Values estimated by a neural network for materials that may not exist.

ML-r²SCAN predicts that PdPtAgIn (Amm2, orthorhombic) has a resistivity ρ at 300 K of 5.0 μΩ cm.
ML-PBEsol + SOC gives Ni5ZnTe (P4/mmm, tetragonal) a resistivity ρ at 300 K of 27.1 μΩ cm.
ML-r²SCAN gives SrCu2 (Fd-3m, cubic) a resistivity ρ at 300 K of 17.5 μΩ cm.
ML-r²SCAN gives rhodium ditelluride (P-3m1, trigonal) a resistivity ρ at 300 K of 35.5 μΩ cm.
ML-r²SCAN gives Er3PbC (Pm-3m, cubic) a resistivity ρ at 300 K of 34.7 μΩ cm.
ML-r²SCAN gives SrCu9Al4 (I4/mcm, tetragonal) a resistivity ρ at 300 K of 18.4 μΩ cm.
ML-r²SCAN gives La19Mg4Sn2Ge11 (Cmcm, orthorhombic) a resistivity ρ at 300 K of 242 μΩ cm.
ML-PBEsol gives AcRuGe (P4/nmm) a resistivity ρ at 300 K of 55 μΩ cm.
ML-r²SCAN gives Nb2S3 (C2/m, monoclinic) a resistivity ρ at 300 K of 180 μΩ cm.
ML-r²SCAN predicts that Li2CuZn2 (R-3m, rhombohedral) has a resistivity ρ at 300 K of 7.8 μΩ cm.
ML-r²SCAN gives LaCo2Cu3 (Cmmm, orthorhombic) a resistivity ρ at 300 K of 26.3 μΩ cm.
ML-r²SCAN predicts that BaZrAs2 (R-3m, rhombohedral) has a resistivity ρ at 300 K of 52 μΩ cm.
ML-PBEsol + SOC gives PtInSn (P4/mbm, tetragonal) a resistivity ρ at 300 K of 10.9 μΩ cm.
ML-PBEsol predicts that Au4Be3 (I4/mmm, tetragonal) has a resistivity ρ at 300 K of 9.4 μΩ cm.
ML-r²SCAN gives Cu2TeSe4 (Amm2, orthorhombic) a resistivity ρ at 300 K of 88 μΩ cm.
ML-r²SCAN gives MnCoCu15Ir9 (Pm) a resistivity ρ at 300 K of 23.7 μΩ cm.
ML-r²SCAN predicts that HfBe2Si2 (I4/mmm, tetragonal) has a resistivity ρ at 300 K of 18.8 μΩ cm.
ML-r²SCAN predicts that HfCuRh (Cm, monoclinic) has a resistivity ρ at 300 K of 25.5 μΩ cm.
ML-r²SCAN gives LiPd6Cu (Fm-3m) a resistivity ρ at 300 K of 12.2 μΩ cm.
ML-PBEsol + SOC predicts that Sc3Pt (Pm-3n) has a resistivity ρ at 300 K of 158 μΩ cm.
ML-r²SCAN gives Ti3AlB5 (P-62m) a resistivity ρ at 300 K of 12.8 μΩ cm.
ML-PBEsol predicts that HfMnZnNi9 (Cm, monoclinic) has a resistivity ρ at 300 K of 22.9 μΩ cm.
ML-PBEsol + SOC gives Y3Ir8In (I-4m2, tetragonal) a resistivity ρ at 300 K of 129 μΩ cm.
ML-r²SCAN gives Na3Hf2Ti4B15 (R-3m) a resistivity ρ at 300 K of 14.8 μΩ cm.